Machine-learning estimates, not calculations

crystal  theory  ideal work of separation (W_sep) [J m-2]
Cmcm YGe3(001)/P63/mmc Be(0001) interface  surrogate r²SCAN+rVV10  2
Pa-3 ZnSe2(100) on P42/mnm MgF2(110)  surrogate r²SCAN+rVV10  0.39